A fitted model's guesses (not calculations).

With ML-r²SCAN, we obtain for Ta₂Cu₉Ge (No. 123) a net magnetic moment of 0.000 μB/atom. With ML-r²SCAN, we obtain for V₄WAl₃ (No. 123) a net magnetic moment of 0.001 μB/atom. Calculations on Pd8Sn7 (R3m) with ML-r2SCAN+rVV10 yield a net magnetic moment of 0.000 μB/atom. With ML-r²SCAN, we obtain for Y₅C₃As (No. 63) a net magnetic moment of 0.004 μB/atom.